Machine-learning estimates, not calculations

## HfO2 (Pca21), complex of a niobium atom occupying a hafnium site and tungsten substituting for hafnium
ML-predicted HSE06 results
remark: shallow levels aren't counted
thermodynamic -4/-5 level above the valence band: 5.55 eV

## monoclinic ZrO2 (P21/c), As in place of one Zr atom paired with In replacing a Zr atom
ML-HSE06 results
remark: shallow levels aren't counted
+1/0 level relative to the VBM: 0.52 eV

## α-Al2O3, C on O's site next to interstitial F
estimated HSE06 results
remark: shallow levels aren't counted
-2/-3 level, VBM-referenced: 5.35 eV

## bixbyite In2O3 (Ia-3), nearest-neighbour pair of an extra C atom between lattice sites and one Zn atom in place of a host In atom
estimated HSE06 results
remark: shallow levels aren't counted
location of ε(+3/+1) above the valence band edge: 2.34 eV